# Estimates from a network trained on simulations

crystal; symmetry; method; volume [A^3/atom]
Cd4As4O11; C2; ML-r2SCAN; 15.6
Zn8Te8P21N3; P-1; ML-r2SCAN+rVV10; 22.7
TiAl2NiS6; P-3m1; ML-r2SCAN; 19.8
Li12Na3CsSi4O16; I4/m; ML-r2SCAN; 10.4
Cs2SbH; Pnma; ML-r2SCAN+rVV10; 40.8
MoBaMg2O6; R3; ML-r2SCAN+U; 12.8
Nb2Cr3C2; I4/mmm; ML-r2SCAN; 12.0
ReZn2Be2Mn; P1; ML-r2SCAN; 11.8